Machine-learning estimates, not calculations

Calculations on a nitrogen–fluorine defect pair (N_C–F_Si) in 4H-SiC (space group P6_3mc) with surrogate DFT-HSE06 yield a binding energy of the complex for EF at midgap (positive = bound) of 1.27 eV.
With surrogate DFT-HSE06, we obtain for a titanium–lanthanum defect pair (Ti_Ga–La_Ga) in cubic GaAs a binding energy of the complex for La_Ga× + Ti_Ga• → (La_Ga–Ti_Ga)• (positive = bound) of 0.15 eV.
Calculations on a titanium–selenium defect pair (Ti_Ga–Se_O) in β-Ga2O3 (space group C2/m) with surrogate DFT-HSE06 (remark: shallow levels aren't counted) yield a transition level (5+/3+) above Ev of 0.51 eV.
With ML-estimated DFT-r2SCAN, we obtain for sulfur interstitial migration in θ-Al2O3 (space group C2/m) (2+ charge state) a migration barrier of 0.74 eV.
With estimated DFT-HSE06, we obtain for silicon interstitial migration in rhombohedral YOF (space group R-3m) (neutral charge state) a migration barrier of 1.43 eV.
With ML-estimated DFT-HSE06, we obtain for a sulfur–manganese defect pair (S_O–Mn_Zn) in wurtzite ZnO (space group P6_3mc) a binding energy of the complex for EF at midgap (positive = bound) of 0.13 eV.
Calculations on a tellurium–germanium defect pair (Te_O–Ge_In) in cubic In2O3 with surrogate DFT-HSE06 (remark: shallow levels aren't counted) yield a transition level (5+/3+) above Ev of 0.52 eV.
Calculations on iron interstitial migration in wurtzite AlN (space group P6_3mc) (3+ charge state) with estimated DFT-r2SCAN yield a migration barrier of 2.09 eV.
Calculations on a zinc–silicon defect pair (Zn_Hf–Si_Hf) in ordered Hf0.5Zr0.5O2 (space group Pc) (ordered arrangement of the alloy atoms) with surrogate DFT-HSE06 yield a binding energy of the complex for Si_Hf• + Zn_Hf• → (Si_Hf–Zn_Hf)•• (positive = bound) of 0.75 eV.
Calculations on Ba on Zr's site next to interstitial F in monoclinic ZrO2 (space group P21/c) with surrogate DFT-HSE06 (remark: shallow levels aren't counted) yield a transition level (-/3-) above Ev of 2.28 eV.
Calculations on a chromium–silicon defect pair (Cr_i–Si_Hf) in monoclinic HfO2 with ML-DFT-HSE06 (remark: shallow levels aren't counted) yield an acceptor level (0/-) below Ec of 1.14 eV.
With surrogate DFT-r2SCAN, we obtain for Ge migration by the interstitial mechanism in SnO2 (space group P42/mnm) (rutile, charge +2) a migration barrier of 0.95 eV.
Calculations on a tantalum–nitrogen defect pair (Ta_Ga–N_Sb) in zinc-blende GaSb with ML-DFT-HSE06 yield a binding energy of the complex for N_Sb× + Ta_Ga× → (N_Sb–Ta_Ga)× (positive = bound) of 0.41 eV.
With surrogate DFT-HSE06, we obtain for an oxygen–copper defect pair (O_i–Cu_i) in c-Si a binding energy of the complex for neutral pair from neutral constituents (positive = bound) of 0.24 eV.
Calculations on Mg on C's site next to interstitial O in C (space group Fd-3m) with ML-DFT-HSE06 (remark: shallow levels aren't counted) yield a donor level (+/0) above Ev of 1.21 eV.
Calculations on N on O's site next to interstitial Li in hexagonal La2O3 (space group P-3m1) with ML-estimated DFT-HSE06 (remark: shallow levels aren't counted) yield a transition level (3+/+) above Ev of 1.8 eV.
Calculations on a lithium–beryllium defect pair (Li_Zn–Be_Ga) in ZnGaInO4 (space group P2/m) (ordered arrangement of the alloy atoms) with estimated DFT-HSE06 yield a binding energy of the complex for neutral pair from neutral constituents (positive = bound) of 0.42 eV.
With ML-estimated DFT-HSE06, we obtain for a sodium–magnesium defect pair (Na_i–Mg_In) in ZB InP a binding energy of the complex for Mg_In′ + Na_i• → (Mg_In–Na_i)× (positive = bound) of 0.39 eV.
With estimated DFT-HSE06, we obtain for a fluorine–arsenic defect pair (F_N–As_N) in hexagonal GaN a binding energy of the complex for As_N× + F_N•• → (As_N–F_N)•• (positive = bound) of 0.21 eV.
With ML-estimated DFT-HSE06, we obtain for interstitial Be next to interstitial Mn in zinc-blende SiGe (space group F-43m) (an ordered alloy) a binding energy of the complex for Be_i× + Mn_i•• → (Be_i–Mn_i)•• (positive = bound) of 0.72 eV.
With ML-predicted DFT-HSE06, we obtain for barium interstitial migration in tetragonal TiSrO3 (space group I4/mcm) (2+ charge state) a migration barrier of 1.49 eV.
Calculations on an oxygen–germanium defect pair (O_i–Ge_Hf) in HfSiO4 (space group I4_1/amd) with ML-predicted DFT-HSE06 yield a binding energy of the complex for Ge_Hf× + O_i′′ → (Ge_Hf–O_i)′′ (positive = bound) of 0.4 eV.
With ML-predicted DFT-HSE06, we obtain for a manganese–gallium defect pair (Mn_i–Ga_Al) in rhombohedral perovskite AlLaO3 a binding energy of the complex for neutral pair from neutral constituents (positive = bound) of 0.13 eV.
With surrogate DFT-HSE06, we obtain for a hydrogen–selenium defect pair (H_i–Se_O) in rutile GeO2 (space group P4_2/mnm) (remark: shallow levels aren't counted) a double donor level (2+/+) above Ev of 0.57 eV.
With surrogate DFT-HSE06, we obtain for a silicon–silicon defect pair (Si_Ti–Si_Ti) in rutile (TiO2) a binding energy of the complex for neutral pair from neutral constituents (positive = bound) of 0.1 eV.
With surrogate DFT-HSE06, we obtain for a fluorine–carbon defect pair (F_O–C_O) in rock-salt MgO a binding energy of the complex for C_O× + F_O• → (C_O–F_O)• (positive = bound) of 0.12 eV.
Calculations on a F interstitial defect adjacent to Zn substituting for B in zinc-blende BN with surrogate DFT-HSE06 yield a binding energy of the complex for Zn_B× + F_i• → (Zn_B–F_i)• (positive = bound) of 0.96 eV.
With estimated DFT-HSE06, we obtain for carbon interstitial migration in β-Si3N4 (space group P6_3/m) (2- charge state) a migration barrier of 1.07 eV.
Calculations on an interstitial vanadium atom complexed with substitutional phosphorus in diamond-cubic Ge (space group Fd-3m) with ML-predicted DFT-HSE06 yield a binding energy of the complex for P_Ge• + vanadium_i• → (P_Ge–vanadium_i)•• (positive = bound) of -0.14 eV.
With ML-predicted DFT-HSE06, we obtain for an indium–beryllium defect pair (In_Cd–Be_Cd) in zinc-blende CdTe a binding energy of the complex for EF at midgap (positive = bound) of 0.07 eV.
Calculations on a vacancy of Si next to interstitial H in α-quartz SiO2 (space group P3221) with estimated DFT-HSE06 yield a binding energy of the complex for Vac_Si′ + H_i• → (Vac_Si–H_i)× (positive = bound) of 3.61 eV.
Calculations on tin interstitial migration in zinc-blende ZnTe (space group F-43m) (1+ charge state) with ML-DFT-HSE06 yield a migration barrier of 0.91 eV.